Surrogate-model predictions

estimated HSE06 gives O at an interstitial site and an interstitial Li atom on neighbouring sites in beta-Ga2O3 (C2/m) (remark: shallow levels aren't counted) a transition level for +2/+1 relative to the VBM of 0.97 eV.
ML-estimated HSE06 gives interstitial Sb atoms with charge -1 in Si3N4 (P63/m) (β-phase) a long-range migration barrier of 0.32 eV.
ML-predicted HSE06 predicts that Si on Mo's site next to interstitial O in bulk 2H-MoS2 (remark: shallow levels aren't counted) has a distance of the 0/-1 level below the conduction band of 0.97 eV.
surrogate HSE06 predicts that Mn at an interstitial site and W on the S sublattice on neighbouring sites in bulk 2H-WS2 (remark: shallow levels aren't counted) has a transition level above valence band (+1/0) of 1.03 eV.